BaCaZn4InGa (Pmma, no. 51)
functional: ML-r2SCAN
width of the hyperbolic region: 0.000 eV

Y5ScTi5InTe13 (Pmmm, no. 47)
functional: ML-r2SCAN+rVV10
width of the hyperbolic region: 0.000 eV

Ba2RuO4 (I4/mmm, no. 139)
functional: ML-r2SCAN
width of the hyperbolic region: 0.873 eV

SrSc (C2/m)
functional: ML-r2SCAN+rVV10
width of the hyperbolic region: 0.000 eV

Mg2Cu3Zn3 (Amm2, no. 38)
functional: ML-r2SCAN
width of the hyperbolic region: 0.000 eV

Hf6PdSi2 (P-62m, no. 189)
functional: ML-r2SCAN
width of the hyperbolic region: 0.000 eV

SrYTaAl13 (P4/mmm, no. 123)
functional: ML-r2SCAN
width of the hyperbolic region: 0.000 eV

Zr3NiIr2SiAl2 (Amm2)
functional: ML-r2SCAN
width of the hyperbolic region: 0.206 eV

EuCu2Ge2 (I4/mmm)
functional: ML-r2SCAN
width of the hyperbolic region: 0.000 eV

MgZr4 (C2/m, no. 12)
functional: ML-r2SCAN+rVV10
width of the hyperbolic region: 0.000 eV

Ca2Rh5SiSe2 (P4/mbm, no. 127)
functional: ML-r2SCAN
width of the hyperbolic region: 0.000 eV

Sc6CuSe5 (C2/m)
functional: ML-r2SCAN+rVV10
width of the hyperbolic region: 0.000 eV